# Machine-learning estimates for real and hypothetical materials

[ML-DFT-r2SCAN] SrAg2TiF8 [P2/m]: mean electron effective mass = 10.0 electron masses
[ML-r²SCAN+rVV10] monolayer phosphorene on In(001): unrelaxed work of separation = 0.47 J/m²